Surrogate-model predictions (not simulated directly)

According to ML-r²SCAN+rVV10, Amm2 BaTiO3(100) on F-43m GaSb(111)B, fit 2 has a shortest interfacial contact distance of 1.8 Å.
According to ML-r²SCAN+rVV10, chalcopyrite AgAlTe₂(101) covered by tetragonal LaOBr(001) has a shortest interfacial contact distance of 3.2 Å.
At the ML-r²SCAN+rVV10 level, tetragonal TiAlN₂(001) [rock salt (100)] covered by tetragonal Ba₂OTe(001) shows a shortest interfacial contact distance of 3.0 Å.
According to ML-r²SCAN+rVV10, monoclinic NbSe₃(10-1) covered by cubic ScN(100) has a shortest interfacial contact distance of 2.7 Å.
According to ML-r²SCAN+rVV10, Fm-3m Ag(111) on P6/mmm MgB2(10-11) has a shortest interfacial contact distance of 2.3 Å.
At the ML-r²SCAN+rVV10 level, tetragonal Ba₂SnO₄(001) covered by rhombohedral Pt₂Te₃(0001) shows a shortest interfacial contact distance of 3.5 Å.
According to ML-r²SCAN+rVV10, cubic TbHg(111) covered by cubic YP(100) has a shortest interfacial contact distance of 2.7 Å.
According to ML-r²SCAN+rVV10, cubic GaAs(110) covered by tetragonal CuGaTe₂(110) has a shortest interfacial contact distance of 2.4 Å.
According to ML-r²SCAN+rVV10, orthorhombic ScAlN₂(110) [wurtzite (10-10)] covered by orthorhombic Zr₂Se(100) has a shortest interfacial contact distance of 2.1 Å.
According to ML-r²SCAN+rVV10, Fm-3m LaSb(100) on C2/c Ta2O5(100) has a shortest interfacial contact distance of 2.5 Å.
According to ML-r²SCAN+rVV10, cubic Fe(100) covered by tetragonal TiAl₃(001) has a shortest interfacial contact distance of 2.4 Å.
At the ML-r²SCAN+rVV10 level, hexagonal Sc₂O₂S(0001) covered by cubic AlP(110) shows a shortest interfacial contact distance of 1.8 Å.
At the ML-r²SCAN+rVV10 level, cubic Si(100) covered by orthorhombic CsS(011), lattice match 3 shows a shortest interfacial contact distance of 2.2 Å.
According to ML-r²SCAN+rVV10, trigonal SrMg₂As₂(0001) covered by hexagonal YSi₂(10-10) has a shortest interfacial contact distance of 2.5 Å.
According to ML-r²SCAN+rVV10, P-3m1 SrZn2As2(10-11) on C2/m Ga4GeO8(20-1), fit 2 has a shortest interfacial contact distance of 2.2 Å.
At the ML-r²SCAN+rVV10 level, fcc Ni(100) covered by bct In(101) shows a shortest interfacial contact distance of 2.5 Å.